Machine-learning estimates, not calculations

At the ML-HSE06 level, the first-neighbour pair formed by substitutional La on the Zn site and a vacancy on the Ga sublattice in crystalline InGaZnO4, with Ga and Zn ordered in rows shows a binding energy (Fermi level at the conduction band's bottom) of 1.56 eV.
At the ML-predicted HSE06 level, Nb replacing a Cd atom beside Cl on the Te site in sphalerite-type CdTe shows a binding energy (positive if they attract) (Fermi level at mid-gap) of -0.12 eV.
According to ML-estimated HSE06, the first-neighbour pair formed by the V_As defect and the Cr interstitial in zinc-blende GaAs (F-43m) (remark: shallow levels aren't counted) has a (0/-1) level measured from the valence band maximum of 1.06 eV.
At the ML-predicted HSE06 level, Mn in place of one Al atom beside substitutional Li on the Al sublattice in rhombohedral LaAlO3 (R-3c) (remark: shallow levels aren't counted) shows a transition level for -2/-3 relative to the VBM of 3.13 eV.
According to estimated HSE06, a Cl interstitial beside a F_O substitution in beta-Ga2O3 (C2/m) (remark: shallow levels aren't counted) has a E(+2/+1) − E_VBM of 2.27 eV.
According to estimated HSE06, Sn on Al's site next to interstitial Li in wurtzite AlN (P63mc) has an association energy for Sn_Al(-1) + Li_i(-1) → Sn_Al–Li_i(-2) of 1.22 eV.
At the estimated HSE06 level, N substituting for O paired with Sc on the Zn site in wurtzite ZnO (P63mc) shows a binding energy associated with N_O(-1) + Sc_Zn(+1) → N_O–Sc_Zn(0) of 0.75 eV.
At the estimated HSE06 level, Sb on In's site next to interstitial Ni in bixbyite In2O3 shows a pair binding energy (Sb_In(+2) + Ni_i(+2) → Sb_In–Ni_i(+4)) of -1.54 eV.
At the ML-predicted HSE06 hybrid DFT level, a defect pair of interstitial vanadium and substitutional Fe on the Zr site in monoclinic zirconia (P21/c) (remark: shallow levels aren't counted) shows a (+2/+1) level relative to the valence band maximum of 2.12 eV.
According to surrogate HSE06, Be at a Ge site next to In at a Ge site in zinc-blende SiGe (F-43m) (an ordered alloy) (remark: shallow levels aren't counted) has a position of the -2/-3 level above the VBM of 0.43 eV.
According to ML-HSE06, boron on the zinc site paired with boron replacing a zinc atom in ZnTe (F-43m) has a binding energy of the complex formed via B_Zn(+1) + B_Zn(+1) → B_Zn–B_Zn(+2) of -0.16 eV.
At the ML-estimated HSE06 level, the Sb_In-Ti_In complex in CuAu-I ordered InGaAs2 (P-4m2) (an ordered alloy) shows a binding energy (attraction positive) for Sb_In(+2) + Ti_In(+1) → Sb_In–Ti_In(+3) of -0.52 eV.